# Predictions of a model fitted to DFT for possibly hypothetical materials (not simulated directly)

formula; symmetry; theory; bulk modulus [GPa]
CsKRbAsO3; C2; ML-r2SCAN; 23.3